{"formula": "Y3Mg2TiPb3S14", "sg": "P21/m", "xc": "ML-r2SCAN+rVV10", "remark": "without LO-TO splitting", "top zone-centre optical mode [cm⁻¹]": 393}
{"formula": "AsTeO4Br(2 1 3) surface", "sg": "I4/mmm", "case": "from the bulk band edges", "xc": "ML-DFT-HSE06", "ionization potential [eV]": 7.60}
{"formula": "Al2Ga4Hg3S12", "sg": "P31m", "xc": "ML-r2SCAN, quasi-harmonic to first order", "direction-averaged linear expansion coefficient α_L(300 K) computed with the r2SCAN functional [×10⁻⁶ K⁻¹]": 8.1}
{"formula": "Rh3Se8/silicon(110), with B segregation", "xc": "ML-r2SCAN with HSE06 band edges", "remark": "this method failed a lab check", "Schottky barrier to the conduction band [eV]": 0.52}
{"formula": "amorphous SiO2/HfO2 with a mixed-oxide dipole layer (75% Te, 25% Sr)", "xc": "ML-DFT-r2SCAN", "remark": "a learned potential made the glass; this method failed a lab check; the HfO2 is largely crystalline", "Vth change [V]": -0.893}
{"formula": "amorphous Hf0.3Zr0.29Al0.23Si0.18O1.105N0.52", "xc": "ML-DFT-r2SCAN", "remark": "a learned potential made the glass", "dielectric constant κ (static)": 17.5}
{"formula": "Ca impurity in Cu at T = 800 K", "xc": "ML-DFT-r2SCAN", "Gibbs energy of GB segregation [eV]": -1.33}
{"formula": "CaMg7In5Sn14Rh16", "sg": "Pm", "xc": "ML-DFT-r2SCAN", "shear modulus [GPa]": 47.8}